ML-r²SCAN predicts that rubidium lithium yttrium fluoride (Rb₂LiYF₆) [Fm3̄m, No. 225] has a predicted hydrostatic deformation potential of the gap (dE_g/dlnV) of -5.94 eV.